Surrogate-model predictions

{"formula": "F-43m TiPtGe (100) with a P4/mbm V3B2 (100) overlayer", "xc": "estimated r2SCAN+rVV10", "remark": "this method failed a lab check: work of separation", "work of separation per unit area [J/m²]": 4.99}
{"formula": "Ni (001)–rock salt-type HfC (110) interface", "xc": "estimated r2SCAN+rVV10", "remark": "this method has passed no lab check, and failed one on pairs that react", "interface separation energy [J/m²]": 4.67}
{"formula": "R-3c InF3 (01-12) with an I4/m Zr5Te4 (110) overlayer", "xc": "estimated r2SCAN+rVV10", "remark": "this method failed a lab check: work of separation", "work of separation per unit area [J/m²]": 1.05}
{"formula": "I4/mcm Ta2B(101) on I4/mmm In(110)", "xc": "estimated r2SCAN+rVV10", "work of separation per unit area [J/m²]": 2.8}
{"formula": "Pnma Sr2Ge (001) with a Fm-3m Ni (111) overlayer", "xc": "estimated r2SCAN+rVV10", "remark": "this method failed a lab check: work of separation", "work of separation per unit area [J/m²]": 1.99}
{"formula": "Pm-3m NbO(100) on Pnnm CaBr2(010)", "xc": "estimated r2SCAN+rVV10", "remark": "this method failed a lab check: work of separation", "work of separation per unit area [J/m²]": 0.93}
{"formula": "Pm-3m Na3OCl (100) with a R-3m AgScO2 (01-12) overlayer", "xc": "estimated r2SCAN+rVV10", "work of separation per unit area [J/m²]": 1.01}
{"formula": "P42/mmc PtS (100) with a R-3m KYS2 (0001) overlayer", "xc": "estimated r2SCAN+rVV10", "work of separation per unit area [J/m²]": 0.93}
{"formula": "Cmcm ScGe2 (010) with a P63/mmc Tc (0001) overlayer", "xc": "estimated r2SCAN+rVV10", "work of separation per unit area [J/m²]": 3.87}
{"formula": "Cmcm YGe3 (010) with a Pm-3m ScRh3 (111) overlayer", "xc": "estimated r2SCAN+rVV10", "work of separation per unit area [J/m²]": 3.91}
{"formula": "R-3c AlF3 (10-11) with a Pm-3m Ti3AlN (111) overlayer", "xc": "estimated r2SCAN+rVV10", "remark": "this method failed a lab check: work of separation", "work of separation per unit area [J/m²]": 1.43}
{"formula": "P63/mmc Mo2GaC (0001) with a Pm-3m TiRe (110) overlayer", "xc": "estimated r2SCAN+rVV10", "work of separation per unit area [J/m²]": 5.9}
{"formula": "Pm-3m Po (100) with a P63/mcm Ti5Si3 (10-10) overlayer", "xc": "estimated r2SCAN+rVV10", "work of separation per unit area [J/m²]": 2.49}
{"formula": "P42/mnm TaO2(100) on Fm-3m HfO2(110)", "xc": "estimated r2SCAN+rVV10", "remark": "this method failed a lab check: work of separation", "work of separation per unit area [J/m²]": 1.89}
{"formula": "I-4 Zr3Te (110) with a P-421c Pd4Se (100) overlayer", "xc": "estimated r2SCAN+rVV10", "work of separation per unit area [J/m²]": 5.31}
{"formula": "C2/c Ta2O5 (100) with an I41/amd ScPO4 (110) overlayer", "xc": "estimated r2SCAN+rVV10", "work of separation per unit area [J/m²]": 1.66}
{"formula": "Fm-3m ScSe(100) on Pm-3m KMgF3(110)", "xc": "estimated r2SCAN+rVV10", "remark": "this method failed a lab check: work of separation", "work of separation per unit area [J/m²]": 0.88}
{"formula": "Pm-3m TmIn3(100) on I-4 BAsO4(100)", "xc": "estimated r2SCAN+rVV10", "remark": "this method failed a lab check: work of separation", "work of separation per unit area [J/m²]": 1.65}
{"formula": "P63/mmc TiSe (10-10) with an Im-3m Li (100) overlayer", "xc": "estimated r2SCAN+rVV10", "work of separation per unit area [J/m²]": 1.32}
{"formula": "P4/nmm Ta2Se (001) with a R-3m MoB2 (10-14) overlayer", "xc": "estimated r2SCAN+rVV10", "work of separation per unit area [J/m²]": 0.78}
{"formula": "Pnma SrY2O4 (100) with an I4/mmm In (110) overlayer", "xc": "estimated r2SCAN+rVV10", "remark": "this method failed a lab check: work of separation", "work of separation per unit area [J/m²]": 1.08}
{"formula": "I41md TaP (101) with a P-3m1 Ti2O (10-10) overlayer", "xc": "estimated r2SCAN+rVV10", "work of separation per unit area [J/m²]": 4.38}
{"formula": "P-4m2 InGaAs2 (100) [zincblende (110)] with a P21/c Co2Al9 (001) overlayer", "xc": "estimated r2SCAN+rVV10", "remark": "this method failed a lab check: work of separation", "work of separation per unit area [J/m²]": 1.48}
{"formula": "La (001)–wolframite-type InTaO4 (010) interface", "xc": "estimated r2SCAN+rVV10", "remark": "this method failed a lab check: a work of adhesion's change between two substrates", "interface separation energy [J/m²]": 2.79}